Estimates from a network trained on simulations for known or invented materials.

With ML-r2SCAN, we obtain for the (010) surface of monoclinic SnZnO2 [P2_1/c, monoclinic] (from the bulk band edges) an ionization potential of 5.49 eV.
With ML-r2SCAN with HSE06 band edges, we obtain for a Zr3Au contact to Ge (110) (remark: this method failed a lab check) an electron barrier height of 0.54 eV.